orthorhombic CaInPt<sub>2</sub> (space group Pmma, orthorhombic)
functional: ML-r²SCAN
position of the lowest plasmon resonance: 11.5 eV

orthorhombic Ge<sub>2</sub>Nd<sub>2</sub>Ni<sub>3</sub> (space group Pmma, orthorhombic)
functional: ML-r²SCAN
ω<sub>p</sub>,max: 2.82 eV

orthorhombic As<sub>4</sub>Cu<sub>4</sub>Sc<sub>3</sub> (space group Immm, orthorhombic)
functional: ML-r²SCAN
dielectric loss factor ε″ at 633 nm wavelength: 17.0

tetragonal AlBO<sub>6</sub>Pt (space group I-4, tetragonal), for T = 300 K
functional: ML-r²SCAN
lattice contribution to the thermal conductivity: 15.6 W/m-K

hexagonal CoNi<sub>5</sub> (space group P-6m2, hexagonal)
functional: ML-r²SCAN
R<sub>min</sub> at the reflectivity dip: 63.7 %

Li2Cr2GaSn2O9 (space group P4122)
functional: ML-r2SCAN+U
μ<sub>0M</sub>: 0.004 T

tetragonal InMg<sub>7</sub>Pr<sub>24</sub> (space group P4/mmm, tetragonal)
functional: ML-r²SCAN
crystal binding energy relative to isolated atoms: 3.53 eV/atom

Na3AlTe3 (space group R3)
functional: ML-r2SCAN+rVV10 shifted to the HSE06 gap
direct absorption onset at α = 10 μm⁻¹: 3.57 eV

RbAsSeO6 (space group P312)
functional: ML-r2SCAN with spin–orbit coupling
E<sub>g</sub> (r2SCAN+SOC): 3.53 eV

BaMgV4N8 (space group P-31m)
functional: ML-r²SCAN
vibrational free energy at 600 K: -25 meV per atom

monoclinic Ba<sub>2</sub>F<sub>14</sub>Fe<sub>2</sub>Mo (space group C2/c, monoclinic)
functional: ML-r2SCAN+U
vibrational free energy at 200 K: 31.0 meV per atom

orthorhombic NO<sub>3</sub>Pb<sub>2</sub>Ta (space group Immm, orthorhombic)
functional: ML-r²SCAN
valence band DOS mass: 1.28 m_0